Task: estimate the ML-r2SCAN+rVV10 result for orthorhombic La<sub>4</sub>Rh (Cmmm).
Answer: formation energy from the elements -0.32 eV atom⁻¹

Q: What does ML-r2SCAN with HSE06 band edges give for TaAl3 on SiGe(001) (remark: this method failed a lab check)?
A: The barrier height Φ<sub>Bn</sub> is 0.55 eV.

Q: What does ML-r²SCAN give for orthorhombic BaNd<sub>4</sub>Si<sub>6</sub>N<sub>8</sub>O<sub>7</sub> (Imm2)?
A: The m<sub>e</sub>* is 1.49 mₑ.

Task: estimate the ML-r2SCAN+rVV10 result for monoclinic Mg<sub>3</sub>HgTi<sub>2</sub>Se<sub>8</sub> (C2/m).
Answer: formation energy from the elements -1.17 eV atom⁻¹